## Au5SnSi(110) (#123)
ML-RPBE results
ΔE_CO* (RPBE): -0.2 eV

## Fe2CoZn(331) (#216)
ML-DFT-r2SCAN results
energy of oxygen adsorption with the regularized-restored SCAN (r²SCAN) functional: -0.9 eV

## CaMg4Ge3(102) (#123)
ML-DFT-r2SCAN results
energy of hydrogen adsorption with the regularized-restored SCAN (r²SCAN) functional: -0.2 eV

## Ba2SrHf2TaO7(10-1) (#14)
ML-RPBE results
ΔE_OH* (RPBE): -2.1 eV

## Ta3Cd (P4/nmm), (102) surface
ML-DFT-r2SCAN results
energy of fluorine adsorption with the regularized-restored SCAN (r²SCAN) functional: -2.4 eV

## Ta3B(010) (#63)
an ML model of the study of adsorption in HSE06 (starting from r²SCAN's structures) results
hydrogen adsorption energy calculated with the HSE06 hybrid functional: -1.3 eV

## Gd2Ti2O7(111) (#12)
ML-RPBE results
ΔE_OOH* (RPBE): 4.1 eV

## TiRhIrPt2(105) (#107)
ML-RPBE results
Ead of N using RPBE: -0.5 eV

## ScGaNi4Ru2Au(112) (#51)
ML-RPBE results
ΔE_CO* (RPBE): -2.0 eV

## Sr3ScN3(0001) (#176)
ML-DFT-r2SCAN results
energy of hydrogen adsorption with the regularized-restored SCAN (r²SCAN) functional: -0.9 eV

## Cs2NbSeF5(010) (#8)
ML-DFT-r2SCAN results
energy of fluorine adsorption with the regularized-restored SCAN (r²SCAN) functional: 0.6 eV

## Mg(O2)3(100) (#15)
ML-DFT-r2SCAN results
energy of oxygen adsorption with the regularized-restored SCAN (r²SCAN) functional: 2.4 eV

## SrMn2Ga2C(112) (#123)
an ML model of the study of adsorption in HSE06+D4 (starting from r²SCAN's structures) results
ΔE_ads(HCOO) at the HSE06-D4 level: -3.0 eV

## Ni2Cd2Zn5N9(001) (#71)
ML-RPBE results
Ead of H using RPBE: -0.4 eV

## CaRhAs2(001) (#62)
an ML model of the study of adsorption in HSE06 (starting from r²SCAN's structures) results
carbon adsorption energy calculated with the HSE06 hybrid functional: 3.6 eV

## Ca4Ga3Ge(001) (#25)
ML-DFT-r2SCAN results
energy of hydrogen adsorption with the regularized-restored SCAN (r²SCAN) functional: -0.4 eV

## U3Co12Si (Fmm2), (001) surface
ML-RPBE results
Ead of S using RPBE: -2.3 eV

## Sc12CuSbTe5Se2 (P4mm), (001) surface
ML-RPBE results
Ead of H using RPBE: 0.0 eV

## KIn(SH)3(10-11) (#148)
an ML model of the study of adsorption in HSE06+D4 (starting from r²SCAN+rVV10's structures) results
HSE06+D4 adsorption energy of hydrogen: 0.8 eV

## Co4Ir3(011) (#2)
ML-RPBE results
Ead of H using RPBE: -0.4 eV

## CoO2 (Cmmm), (201) surface
ML-RPBE results
Ead of C using RPBE: 3.1 eV

## Hf4Ir5In (P4/mmm), (001) surface
an ML model of the study of adsorption in HSE06 (starting from r²SCAN's structures) results
fluorine adsorption energy calculated with the HSE06 hybrid functional: -0.6 eV

## WNi2Zn(112) (#139)
ML-DFT-r2SCAN results
energy of sulfur adsorption with the regularized-restored SCAN (r²SCAN) functional: -2.6 eV

## RhCuGa2(010) (#59)
an ML model of the study of adsorption in HSE06 (starting from r²SCAN's structures) results
adsorption energy E_ads of CO calculated with the HSE06 hybrid functional: -1.0 eV